Surrogate-model predictions

At the estimated DFT-HSE06 level, the O–In complex (O_i–In_Ga) in α-gallium mononitride shows a pair binding energy (isolated defects minus complex) for Fermi energy at the conduction band edge of 0.16 eV. According to estimated DFT-r2SCAN, vanadium hopping between interstitial positions in rutile germanium oxide (q=+5) has a migration barrier of 0.94 eV. At the ML-predicted DFT-HSE06 level, the Ni–S complex (Ni_i–S_C) in 4H-carborundum (remark: shallow levels aren't counted) shows a (+1/0) CTL above the VBM of 2.62 eV. At the ML-predicted DFT-HSE06 level, the Ni–Ca complex (Ni_i–Ca_Ti) in anatase titanium(IV) oxide (remark: shallow levels aren't counted) shows a (+2/0) CTL above the VBM of 1.07 eV. According to surrogate DFT-HSE06, Al on Ca's site next to Ga on Ca's site in CaF2 (Fm-3m) has a pair binding energy (isolated defects minus complex) for (Al_Ca–Ga_Ca)^{-2} formed from Al_Ca^{-1} + Ga_Ca^{-1} of 0.94 eV. At the ML-DFT-HSE06 level, the P–F complex (P_Hf–F_O) in polar orthorhombic hafnium dioxide (Pca2_1) (remark: shallow levels aren't counted) shows a (+2/0) CTL above the VBM of 4.07 eV. At the ML-estimated DFT-HSE06 level, the Sc–Mn complex (Sc_Ga–Mn_Ga) in beta-gallia (C2/m) (remark: shallow levels aren't counted) shows a (+1/0) CTL above the VBM of 1.68 eV. According to ML-estimated DFT-HSE06, Be on Al's site next to C on O's site in α-Al2O3 (R-3c) has a pair binding energy (isolated defects minus complex) for (Be_Al–C_O)^{-3} formed from Be_Al^{-1} + C_O^{-2} of -0.69 eV. According to surrogate DFT-r2SCAN, N migration by the interstitial mechanism in LiTaO3 (R3c) (rhombohedral, charge -1) has a migration barrier of 0.94 eV. At the ML-estimated DFT-HSE06 level, the Cr–P complex (Cr_i–P_O) in wurtzite beryllium monoxide (remark: shallow levels aren't counted) shows a (0/-1) CTL above the VBM of 6.89 eV. According to ML-estimated DFT-HSE06, diffusion of the Mn_Zr-Vac_Zr complex in monoclinic zirconium oxide (q=-1) has a migration barrier of 2.83 eV. At the estimated DFT-r2SCAN level, diffusion of the Si_Zn-Vac_Zn complex in zinc-blende ZnTe (q=-2) shows a migration barrier of 1.69 eV. According to estimated DFT-HSE06, the vacancy–Fe complex (Vac_Al–Fe_Al) in w-aluminium nitride has a pair binding energy (isolated defects minus complex) for (Fe_Al–Vac_Al)^{-4} formed from Fe_Al^{-1} + Vac_Al^{-3} of -1.28 eV. At the estimated DFT-HSE06 level, the C–Si complex (C_i–Si_C) in diamond (carbon) shows a pair binding energy (isolated defects minus complex) for neutral defects of 1.21 eV. According to ML-predicted DFT-HSE06, the Cu–Be complex (Cu_Hf–Be_Hf) in tetragonal hafnium(IV) silicate (I4_1/amd) has a pair binding energy (isolated defects minus complex) for neutral defects of 1.4 eV. According to estimated DFT-HSE06, Lu hopping between interstitial positions in bulk 2H-molybdenum(IV) sulfide (q=+1) has a migration barrier of 1.55 eV. At the ML-predicted DFT-HSE06 level, the Re–Al complex (Re_W–Al_W) in 2H-tungsten(IV) selenide (P6_3/mmc) (remark: shallow levels aren't counted) shows a (0/-1) CTL above the VBM of 0.14 eV. According to ML-estimated DFT-r2SCAN, Sr migration by the interstitial mechanism in In2O3 (Ia-3) (bixbyite, charge +2) has a migration barrier of 1.79 eV. According to ML-DFT-HSE06, the Sr–C complex (Sr_La–C_O) in hexagonal lanthanum(III) oxide (P-3m1) has a pair binding energy (isolated defects minus complex) for (C_O–Sr_La)^{+1} formed from C_O^{+2} + Sr_La^{-1} of 0.57 eV. According to ML-predicted DFT-HSE06, the La–B complex (La_Ce–B_Ce) in ceria (cerium(IV) oxide) (remark: shallow levels aren't counted) has a (+1/0) CTL above the VBM of 0.77 eV. At the ML-estimated DFT-HSE06 level, Ga on Al's site next to interstitial H in rhombohedral LaAlO3 (R-3c) (remark: shallow levels aren't counted) shows a (+2/+1) CTL above the VBM of 0 eV. At the ML-predicted DFT-HSE06 level, Br on O's site next to Cu on Zn's site in wurtzite ZnO (P63mc) shows a pair binding energy (isolated defects minus complex) for (Br_O–Cu_Zn)^{+1} formed from Br_O^{+1} + Cu_Zn^{0} of 0.37 eV. At the ML-estimated DFT-HSE06 level, the N–Li complex (N_i–Li_i) in zinc-blende aluminium arsenide (F-43m) shows a pair binding energy (isolated defects minus complex) for Fermi energy at the valence band edge of -0.04 eV. At the ML-predicted DFT-HSE06 level, the Li–P complex (Li_i–P_Si) in c-elemental silicon (remark: shallow levels aren't counted) shows a (+2/0) CTL above the VBM of 0.87 eV.